PdSn on an InP (001) substrate by ML-r2SCAN => interfacial energy per unit area (γ_int) 0.82 J/m2
ZrPt3 on InP(001) by ML-r2SCAN => interfacial energy per unit area (γ_int) 0.81 J/m2
TiB on Ge(111) by ML-r2SCAN => interfacial energy per unit area (γ_int) 1.21 J/m2
VSn₂ on a 6H-SiC (0001) substrate by ML-r2SCAN => interfacial energy per unit area (γ_int) 1.60 J/m2
CaGe on a c-BN (001) substrate by ML-r2SCAN => interfacial energy per unit area (γ_int) 3.43 J/m2
ErPt₂ on a 4H-SiC (0001) substrate by ML-r2SCAN => interfacial energy per unit area (γ_int) 1.19 J/m2
RhO₂ on a ZnSe (001) substrate by ML-r2SCAN => interfacial energy per unit area (γ_int) -0.43 J/m2
RuAl on a β-Ga₂O₃ (001) substrate by ML-r2SCAN => interfacial energy per unit area (γ_int) -0.01 J/m2
VB₂ on an InAlP₂ (001) substrate by ML-r2SCAN => interfacial energy per unit area (γ_int) 1.54 J/m2
Pd2B on GaN(000-1) by ML-r2SCAN => interfacial energy per unit area (γ_int) 1.32 J/m2
Nb₃Pt on a diamond (110) substrate by ML-r2SCAN => interfacial energy per unit area (γ_int) 3.59 J/m2
ZrPd₃ on an AlSb (001) substrate by ML-r2SCAN => interfacial energy per unit area (γ_int) 0.63 J/m2
RuB2 on CdS(000-1) by ML-r2SCAN => interfacial energy per unit area (γ_int) 1.46 J/m2
Ni₂Ga₃ on a Si (001) substrate, with La segregated at the interface by ML-r2SCAN => interfacial energy per unit area (γ_int) 0.63 J/m2
V₃Si on a ZnSe (001) substrate by ML-r2SCAN => interfacial energy per unit area (γ_int) 0.94 J/m2
FeGe on a β-Ga₂O₃ (010) substrate by ML-r2SCAN => interfacial energy per unit area (γ_int) 1.99 J/m2
TaPt3 on Ga2AsSb(001) by ML-r2SCAN => interfacial energy per unit area (γ_int) 0.74 J/m2
Ir on an AlGaN₂ (000-1) substrate by ML-r2SCAN => interfacial energy per unit area (γ_int) 1.80 J/m2
Ga on a ZnO (000-1) substrate by ML-r2SCAN => interfacial energy per unit area (γ_int) 0.23 J/m2
PtAl₂ on a ZnS (001) substrate by ML-r2SCAN => interfacial energy per unit area (γ_int) 0.79 J/m2
MoRh3 on InP(110) by ML-r2SCAN => interfacial energy per unit area (γ_int) 0.26 J/m2
IrGa on a Si (001) substrate by ML-r2SCAN => interfacial energy per unit area (γ_int) -0.07 J/m2
HfNi₂Ga on an AlGaN₂ (10-10) substrate by ML-r2SCAN => interfacial energy per unit area (γ_int) 0.76 J/m2
Pt₂Ge on a ZnTe (001) substrate by ML-r2SCAN => interfacial energy per unit area (γ_int) 0.73 J/m2